Approximate values: calculated results with some random noise added.

Turning to the Al_Si–C_N complex in Si2N2O (Cmc21), the approximate HSE06 pairing energy ((Al_Si-C_N)^-2 formed from Al_Si^-1 + C_N^-1, positive = bound) amounts to -1.31 eV.
The entry for a Σ9(221) grain boundary in Cu with C in hole 1 and C in hole 3 and O for its roomy atom records the approximate r2SCAN segregation energy normalised per defect as -0.59 eV.
If approximate HSE06 is used for La on Zr's site next to Ta on Hf's site in HfZrO4 (Pc, an ordered alloy), the resulting metastable (-1/-2) charge transition level above the VBM is about 5.2 eV.
For As for Si in plane 3 (site 1, with 4 Si as neighbours) at a contact of amorphous Ti0.33Si0.67 on Si, sample 1, the approximate r2SCAN (VASP, relaxed, k points: 4) segregation energy relative to the bulk is about -0.39 eV.
Method: approximate HSE06 + SOC; property: CBO (second layer relative to the first layer); structure: the Cd0.3125Zn0.6875Se/ZnSe0.875S0.125 heterojunction, (001) orientation, at the in-plane lattice constant of GaAs; value: about 0.22 eV.
According to approximate r2SCAN, the segregation energy normalised per defect for a Σ3(112) grain boundary in Mo with C at interstitial site 1 equals -1.5 eV.
As for the V_N–H_i complex in wurtzite GaN, the pairing energy (neutral defects, positive = bound) with approximate HSE06 comes out at about 2.67 eV.
Going by approximate PBE0, the (0/-1) charge transition level above the VBM for the O_i–O_i complex in β-Si3N4 (remark: O_i–O_i can rearrange into a lower defect) should be about 2.27 eV.
The value we adopt for the approximate HSE06 pairing energy (neutral defects, positive = bound) of Mg on Sc's site next to N on O's site in cubic Sc2O3 (Ia-3) is 1.8 eV.
The entry for a Σ13(510) grain boundary in Cu with S in hole 1 records the approximate r2SCAN segregation energy normalised per defect as -1.0 eV.
The metastable (0/-1) charge transition level below the CBM obtained with approximate HSE06 for the F_O–Zr_Si complex in alpha-quartz SiO2 is 3.64 eV.
In this work, the ΔE_seg (Al0.5Ga0.5As bulk → interface) for Mg replacing Al or Ga at the interface of Al0.5Ga0.5As grown on GaAs(001) (1.56 x 10^14 cm^-2) at the approximate r2SCAN level is -0.1 eV.
